{"formula": "CePt2O4", "sg": "I41/a", "xc": "ML-r²SCAN+U", "enthalpy of formation [eV/atom]": -1.95}
{"formula": "Be₂AlCN", "sg": "#160", "case": "temperature: 300", "xc": "ML-r2SCAN meta-GGA", "isotopically pure average lattice thermal conductivity at 300 K (r2SCAN, BTE) [W m⁻¹ K⁻¹]": 50}
{"formula": "ordered BaSe₀.₈S₀.₂", "sg": "#71", "case": "I_{Se}", "xc": "ML-r²SCAN+rVV10 with HSE06 band edges", "remark": "further charges may be stable", "(+/0) defect level above the top of the valence band [eV]": 2.80}
{"formula": "Ra₄Ti₁₁O₂₆", "sg": "#1", "xc": "ML-r²SCANh", "static relative permittivity": 36.0}
{"formula": "Fm3̄m AgCl(100)/F4̄3m SiGe(110) heterointerface", "xc": "ML-r²SCAN+rVV10 with HSE06 band edges", "hole barrier from AgCl into SiGe [eV]": -1.55}
{"formula": "RuB₂ contact to AlGaN₂(0001̄)", "xc": "ML-r²SCAN with HSE06 band edges", "remark": "this method failed a lab check", "barrier height Φ_Bn [eV]": 1.23}
{"formula": "Pm-3m TlBr(110) on Pnna SnWO4(010)", "xc": "ML-r²SCAN+rVV10 with HSE06 band edges", "hole barrier from TlBr into SnWO₄ [eV]": -0.29}
{"formula": "RhBe", "sg": "Pm-3m", "xc": "ML-r2SCAN meta-GGA", "electron-phonon resistivity at 300 K [μΩ-cm]": 5.8}
{"formula": "ZnGaAsS", "sg": "#160", "case": "Sn_{As}", "xc": "ML-HSE06 hybrid DFT", "remark": "further charges may be stable", "(0/−) defect level above the top of the valence band [eV]": 0.56}
{"formula": "NaSb₅O₁₃", "sg": "#63", "case": "T/K = 300", "xc": "ML-r2SCAN meta-GGA", "lattice thermal conductivity κ_pure of isotopically pure material [W m⁻¹ K⁻¹]": 4.4}
{"formula": "Ba₂Zn₃Cu₁₀Ni₅Te₂₀", "sg": "#11", "xc": "ML-r²SCAN+rVV10", "remark": "without LO-TO splitting", "top zone-centre optical mode [cm^-1]": 247}
{"formula": "RbScGeSe₃", "sg": "#11", "xc": "ML-r2SCAN meta-GGA", "r2SCAN high-frequency relative permittivity": 7.10}
{"formula": "Mg2VPt9", "sg": "P3m1", "xc": "ML-r2SCAN meta-GGA", "rigidity modulus [GPa]": 90}
{"formula": "Hg₂P₂O₇·2H₂O", "sg": "#2", "case": "Li_{Hg}", "xc": "ML-HSE06 hybrid DFT", "remark": "further charges may be stable", "(0/−) defect level above the top of the valence band [eV]": 0.74}
{"formula": "S impurity in Al at T = 400 K", "xc": "ML-r2SCAN meta-GGA", "grain boundary segregation free energy [eV]": -1.10}
{"formula": "interface of AgNb₀.₇₅Sb₀.₂₅O₃ with Sr₀.₅Ca₀.₅Sn₀.₅Ti₀.₅O₃, coherently strained to (001)-oriented BiSc₀.₇₅In₀.₂₅O₃", "xc": "an ML model of a dielectric-dependent hybrid+SOC", "remark": "this method failed a lab check", "electron barrier from AgNb₀.₇₅Sb₀.₂₅O₃ into Sr₀.₅Ca₀.₅Sn₀.₅Ti₀.₅O₃ [eV]": 1.54}